A fitted model's guesses for possibly hypothetical materials (not calculations):

[ML-r²SCAN] monoclinic Hf3Ni2GeO10 [C2/c, No. 15], (001) facet, from the bulk band edges: valence band maximum below the vacuum level = 6.61 eV
[an ML model of a dielectric-dependent hybrid + spin-orbit coupling] PbSnO3/BaTiO3 heterojunction, coherently strained to (001)-oriented PrScO3 (remark: this method failed a lab check): valence band lineup (PbSnO3 measured from BaTiO3) = 0.25 eV
[ML-r²SCAN+rVV10] trigonal Y8GePd5 [P3, No. 143]: bare plasma frequency ω_pl = 1.67 eV
[ML-r²SCAN] amorphous Sb69Zn15Ga12Al4 oxide (remark: a learned potential made the glass): DC dielectric constant = 14.0